Calculated results with some random noise added

Al₂O₃ (aluminium oxide) in C2/m, monoclinic, interstitial vanadium diffusion, θ-phase, q=+3, unpaired electrons: 2 / approximate DFT (r2SCAN) / energy barrier for migration along [0 1 0] 0.06 eV
wurtzite GaN, Li on the Ga site next to an extra, interstitial Be atom / approximate HSE06 (remark: Li_Ga–Be_i(0) can rearrange into a lower defect; Li_Ga–Be_i(0) is lower with its parts further apart; Li_Ga–Be_i can rearrange into a lower defect) / complex binding energy with E_F at the conduction band's bottom 3.35 eV
polar orthorhombic HfO2, H_i interstitial beside zirconium on the hafnium site / approximate HSE06 / binding energy associated with Zr_Hf(0) + H_i(+1) → Zr_Hf–H_i(+1) 0.05 eV
α-quartz SiO2, As on Si's site next to C on O's site / approximate HSE06 (remark: As_Si–C_O(+1) can rearrange into a lower defect; As_Si–C_O can rearrange into a lower defect) / binding energy (positive if they attract) (As_Si(+1) + C_O(0) → As_Si–C_O(+1)) 1.57 eV
monoclinic ZrO2, Nb on Zr's site next to a vacancy of Zr / approximate HSE06 (remark: the host may rearrange around Nb_Zr–v_Zr(0); the host may rearrange around v_Zr(-1); v_Zr can rearrange into a lower defect) / binding energy (positive if they attract) (Nb_Zr(+1) + v_Zr(-1) → Nb_Zr–v_Zr(0)) 0.3 eV
beta-Si3N4 in P63/m, 1NN complex of C on the Si sublattice with a single Si vacancy / approximate HSE06 (remark: some electrons of C_Si–v_Si(-6) may be the host's own; C_Si–v_Si(-6) may not be converged; C_Si–v_Si can rearrange into a lower defect; v_Si(-4) may not be converged; v_Si can rearrange into a lower defect) / binding energy (positive if they attract) (C_Si(-2) + v_Si(-4) → C_Si–v_Si(-6)) -1.3 eV
silicon, complex of Al in place of one Si atom and substitutional C on the Si sublattice / approximate HSE06 / binding energy for E_F pinned at the conduction band's bottom 0.93 eV
bixbyite In2O3 in Ia-3, nearest-neighbor pair of a C_O substitution and carbon replacing an oxygen atom / approximate HSE06 (remark: C_O–C_O(+6) may not be converged; a level of C_O–C_O may be missing) / energy of the +6/+4 transition above the valence band top 0.53 eV
zinc-blende GaP, substitutional Te on the P sublattice / approximate HSE06 (remark: the host may rearrange around Te_P(-1); at or just beyond a band edge in HSE06) / ε(+1/-1) referenced to the valence band edge 2.33 eV
A-type La2O3, complex of a Sr_La substitution and an O vacancy / approximate HSE06 / position of the -1/-3 level above the VBM 5.46 eV
β-Ga2O3, F on O's site next to Fe on Ga's site / approximate HSE06 / association energy for F_O(+1) + Fe_Ga(+1) → F_O–Fe_Ga(+2) -0.24 eV
TiSi2, Ag_Ti–V_Ti complex, C54 / approximate r2SCAN / long-range migration barrier (along [0 1 1]) 4.07 eV
hafnon, HfSiO4, La on Hf's site next to Ti on Hf's site / approximate HSE06 / transition level below conduction band (0/-1) 6.13 eV
4H-SiC, Ge replacing a Si atom next to a C vacancy / approximate HSE06 / transition level below conduction band (-1/-2) 0.5 eV
cubic BAs in F-43m, extra, interstitial H atom beside a Be atom occupying a B site / approximate HSE06 / location of ε(0/-2) above the valence band edge 1.35 eV
InP, +3 state of the interstitial B atom, zinc-blende / approximate HSE06 (remark: The lowest form's or the saddle's largest moves, in the smaller cell and then in HSE06, add up to over 0.8 Å, so HSE06's value is less sure) / migration barrier (in all three dimensions) 1.54 eV
HfZrO4 in Pc, C-on-O substitution directly beside one La atom in place of a host Zr atom, an ordered alloy / approximate HSE06 (remark: the host may rearrange around C_O–La_Zr(+5); C_O–La_Zr(+5) may not be converged; the host may rearrange around C_O–La_Zr(+3)) / transition level for +5/+3 relative to the VBM 2.75 eV
fluorite CaF2, Sb_int carrying total charge +3 / approximate HSE06 (remark: 4 of the search's elastic bands or relaxations gave no result, which could hide a lower path; r2SCAN's barrier changed by -0.60 eV from the smaller supercell to the larger, so it may not be converged in the cell's size) / diffusion barrier (in all three dimensions) 1.5 eV
wurtzite AlN in P63mc, nearest-neighbour pair of one Li atom in place of a host Al atom and substitutional Li on the Al site / approximate HSE06 (remark: Li_Al–Li_Al can rearrange into a lower defect) / E(-1/-2) − E_VBM 1.4 eV
2H-MoS2 in P63/mmc, extra, interstitial H atom beside Re on the Mo site / approximate HSE06 (remark: the donor level of Re_Mo is probably too deep) / binding energy (positive if they attract) (Re_Mo(0) + H_i(0) → Re_Mo–H_i(0)) 1.01 eV
garnet Y3Al5O12, As in interstitial configuration in the -1 charge state / approximate r2SCAN (remark: In r2SCAN a form with the displaced host atom further from the guest, or the host further rearranged, lies up to 0.4 eV below the lowest compact form; The lowest form's or the saddle's largest moves, in the smaller cell and then in HSE06, add up to over 0.8 Å, so HSE06's value is less sure) / rate-limiting migration barrier (in all three dimensions) 0.97 eV
Cu in Fm-3m, interstitial N atoms, fcc / approximate r2SCAN / rate-limiting migration barrier (in all three dimensions) 1.04 eV
crystalline InGaZnO4, with Ga and Zn ordered in rows, N_int in charge state +3 / approximate r2SCAN / migration barrier (along [0 1 0]) 1.77 eV
bulk hexagonal BN, Al occupying one B site in the first coordination shell of Be on the B sublattice / approximate HSE06 / Fermi-level-dependent binding energy at mid-gap -0.1 eV
zinc-blende ZnSe, S_Se–V_Se pair with charge 0 / approximate r2SCAN / rate-limiting migration barrier (in all three dimensions) 2.13 eV
rock-salt MgO, Ti at a site normally held by Mg paired with an extra H atom between lattice sites at nearest-neighbour distance / approximate HSE06 / charge-neutral pair binding energy 2.6 eV
NiSi2 in Fm-3m, P_Si bound to a nearest-neighbour Si vacancy, fluorite-type / approximate r2SCAN / migration barrier (in all three dimensions) 1.29 eV
rutile GeO2, H_i defect in the first coordination shell of a single Ge vacancy / approximate HSE06 (remark: v_Ge–H_i can rearrange into a lower defect; v_Ge(-4) may not be converged; v_Ge can rearrange into a lower defect) / equilibrium binding energy at the conduction band's bottom 3.52 eV
zircon, ZrSiO4, diffusing P interstitials in the -1 charge state / approximate HSE06 / migration barrier (along [0 0 1]) 0.84 eV
LaAlO3 in R-3c, Pt(i) in charge state 0, rhombohedral / approximate r2SCAN / diffusion barrier (in all three dimensions) 1.12 eV
AlAs, Pd in interstitial configuration in the 0 charge state, zinc-blende / approximate HSE06 (remark: The lowest form's or the saddle's largest moves, in the smaller cell and then in HSE06, add up to over 0.8 Å, so HSE06's value is less sure) / long-range migration barrier (in all three dimensions) 0.11 eV